Estimated by a model fitted to DFT

ML-estimated r2SCAN+rVV10 run on inverse perovskite Ti3InN(110) on CaFe2O4-type strontium yttrium oxide (100) (remark: this method failed a lab check: work of separation) finished: W_sep = 1.5 J/m²
ML-estimated r2SCAN+rVV10 run on orthorhombic Bi2TeO6(110) on cubic barium oxide (100) finished: W_sep = 1 J/m²
ML-estimated r2SCAN+rVV10 run on Cu3Au-type NbIr3(100) on hexagonal molybdenum mononitride (10-10) finished: W_sep = 5.2 J/m²
ML-estimated r2SCAN+rVV10 run on delafossite PtCoO2(0001) on trigonal Ti6O(0001) finished: W_sep = 7.8 J/m²
ML-estimated r2SCAN+rVV10 run on anti-Ruddlesden-Popper Na4OI2(001) on orthorhombic ruthenium diantimonide (110) finished: W_sep = 0.2 J/m²
ML-estimated r2SCAN+rVV10 run on hexagonal Zr3Al3C5(0001) on face-centered cubic platinum(100) finished: W_sep = 5 J/m²
ML-estimated r2SCAN+rVV10 run on cubic germanium telluride (110) on rhombohedral boron(11-20) finished: W_sep = 2.2 J/m²
ML-estimated r2SCAN+rVV10 run on P63/mmc Ti(0001) on Pm-3m CsPbF3(100) (remark: this method failed a lab check: work of separation) finished: W_sep = 1.9 J/m²
ML-estimated r2SCAN+rVV10 run on orthorhombic antimony trisulfide (100) on rhombohedral RbSmO2(10-14) finished: W_sep = 0.5 J/m²
ML-estimated r2SCAN+rVV10 run on body-centered tetragonal protactinium(101) on hexagonal YCu5(10-10) finished: W_sep = 3.7 J/m²
ML-estimated r2SCAN+rVV10 run on hexagonal nickel arsenide (10-11) on monoclinic zirconium tritelluride (001) finished: W_sep = 1.1 J/m²
ML-estimated r2SCAN+rVV10 run on tetragonal tungsten disilicide (001) on silicon carbide (110) (F-43m) (remark: this method failed a lab check: work of separation) finished: W_sep = 3.3 J/m²
ML-estimated r2SCAN+rVV10 run on hexagonal molybdenum monocarbide (10-10) on cubic iron monosilicide (110) (remark: this method failed a lab check: work of separation) finished: W_sep = 4.1 J/m²
ML-estimated r2SCAN+rVV10 run on hexagonal lanthanum(0001) on t-HfO2(101) (remark: this method failed a lab check: work of separation) finished: W_sep = 1.8 J/m²
ML-estimated r2SCAN+rVV10 run on cubic hafnium carbide (100) on titanium disilicide (010) (Fddd) finished: W_sep = 2.2 J/m²
ML-estimated r2SCAN+rVV10 run on cubic LaPb3(111) on cubic boron arsenide (111)B (remark: this method failed a lab check: work of separation) finished: W_sep = 1.7 J/m²